These calculated values have been blurred a little, so none is exact.

For reference, the approximate DFT (r2SCAN) top of the highest hop in which the guest moves for diffusion of Si-site B via Si vacancies in 4H-silicon carbide (neutral, unpaired electrons: 1) is 6.25 eV.
With approximate hybrid DFT (HSE06), the binding energy (positive if they attract) (Hf_Zr(0) + F_i(-1) → Hf_Zr–F_i(-1)) for the F_{i}–Hf_{Zr} center in baddeleyite (zirconium oxide) (remark: Hf_Zr–F_i can rearrange into a lower defect; F_i can rearrange into a lower defect) is 0.0 eV.
According to approximate DFT (r2SCAN), the energy relative to the main interface site (as an interstitial, in the interface) for the Cl interstitial at the interface between Ge and the Si(001) substrate (impurity sheet density 1.69×10¹⁴ cm⁻²) (remark: another sort of site lies lower) equals about 0.07 eV.
The approximate DFT (r2SCAN) result for the unrelaxed work of separation of largely disordered ZnZr deposited on a-HfO2, with 4.5 interfacial O atoms per nm² (remark: a learned potential made the glass) is about 4.10 J/m².
[approximate r²SCAN+rVV10 with HSE06 band edges] The electron barrier from the lower sheet into the upper for the BiClTe/In2Se3-tet vdW heterojunction is -0.34 eV.
Turning to vanadium hopping between interstitial positions in diamond-cubic germanium (+2 charge state, unpaired electrons: 3), the approximate hybrid DFT (HSE06) migration barrier (in all three dimensions) amounts to 0.78 eV.
Approximate DFT (r2SCAN) | the F interstitial at the interface between Ge and the Si(111) substrate (impurity sheet density 1.95×10¹⁴ cm⁻²) (remark: another sort of site lies lower) | segregation energy (from the interior of Ge) | -0.1 eV
Approximate hybrid DFT (HSE06) | Be on B's site next to Mg on B's site in BN (F-43m) | transition level above valence band (0/-1) | 0.3 eV
Entry for the GeSe/SnSe2 vdW heterojunction (remark: unreliable, as it has next to no gap): approximate r²SCAN+rVV10 with HSE06 band edges electron barrier from the lower sheet into the upper = about 1.29 eV.
Approximate DFT (r2SCAN) predicts the unrelaxed work of separation for PbRu deposited on a-HfO2 (remark: a learned potential made the glass) to be about 0.45 J/m².
Approximate hybrid DFT (HSE06) puts the segregation energy (from the interior of GaAs) for Se replacing As at the interface between Al0.25Ga0.75As and the GaAs(001) substrate (impurity sheet density 1.56×10¹⁴ cm⁻²) at about -0.07 eV.
The entry for an Al0.25Ga0.75Sb/GaSb heterostructure, (001) orientation, at the in-plane lattice constant of GaSb records the approximate HSE06 with spin–orbit coupling electron barrier from the first layer into the second as -0.3 eV.
Our approximate DFT (r2SCAN) estimate of the segregation energy (from the interior of Si0.5Ge0.5) for the Si0.5Ge0.5/Si(111) interface containing Cl interstitials (impurity sheet density 1.95×10¹⁴ cm⁻²) (remark: the alloy is an ordered stand-in) is about 0.05 eV.
